Output of a DFT surrogate for possibly hypothetical materials.

ML-r2SCAN+rVV10 run on Sr2TeSe (space group No. 166), (01-12)-oriented surface finished: ionization potential = 4.68 eV
ML-DFT (r2SCAN) run on Cd2ZrGeN4 (space group Pmn21), (211) surface finished: ionization potential = 4.68 eV
ML-r2SCAN+rVV10 run on Rb4CdBr6 (space group R-3c), (11-20) surface finished: ionization potential = 5.84 eV
ML-r2SCAN+rVV10 run on manganese zirconium sulfide (Mn2ZrS4) (space group No. 139), (001)-oriented surface finished: ionization potential = 5.35 eV